Neural-network predictions for real and hypothetical materials

With ML-DFT-r2SCAN, we obtain for La3GaAlCo2 (space group Imm2) a maximum plasma energy ħω_p of 2.72 eV. Calculations on Pt9SnBi2 (space group P2/m) with ML-DFT-r2SCAN yield a maximum plasma energy ħω_p of 3.02 eV. With ML-DFT-r2SCAN, we obtain for Y2Pt4AgSn3 (space group P-4m2) a maximum plasma energy ħω_p of 4.71 eV. Calculations on Ba2AlGa2Rh3C4 (space group R3m) with ML-r2SCAN+rVV10 yield a maximum plasma energy ħω_p of 4.27 eV. With ML-DFT-r2SCAN, we obtain for SrIr2Sb2 (space group Immm) a maximum plasma energy ħω_p of 4.48 eV. With ML-DFT-r2SCAN, we obtain for Sc2ZrFe9 (space group P4/mmm) a maximum plasma energy ħω_p of 3.83 eV. Calculations on FeBe2 (space group P63/mmc) with ML-DFT-r2SCAN yield a maximum plasma energy ħω_p of 4.32 eV. Calculations on TiPd3Au2 (space group I4/mmm) with ML-DFT-r2SCAN yield a maximum plasma energy ħω_p of 4.06 eV. With ML-DFT-r2SCAN, we obtain for Sr8ZnGa2 (space group C2/m) a maximum plasma energy ħω_p of 1.66 eV. With ML-DFT-r2SCAN, we obtain for Nb2Pt3Zn (space group P4/mmm) a maximum plasma energy ħω_p of 5.84 eV. With ML-DFT-r2SCAN, we obtain for Sr12Ti3Ag2Ir (space group C2/c) a maximum plasma energy ħω_p of 1.42 eV. With ML-DFT-r2SCAN, we obtain for Sc3Ni2CoIn3 (space group P-62m) a maximum plasma energy ħω_p of 3.62 eV. Calculations on NaV2OS2 (space group P4/mmm) with ML-DFT-r2SCAN yield a maximum plasma energy ħω_p of 2.03 eV. With ML-DFT-r2SCAN, we obtain for Hf10NbGa3C7N (space group P-3m1) a maximum plasma energy ħω_p of 3.58 eV. With ML-r2SCAN+rVV10, we obtain for La4CSe2S (space group P-3m1) a maximum plasma energy ħω_p of 3.09 eV. With ML-DFT-r2SCAN, we obtain for SrSnGa2 (space group P4bm) a maximum plasma energy ħω_p of 4.93 eV.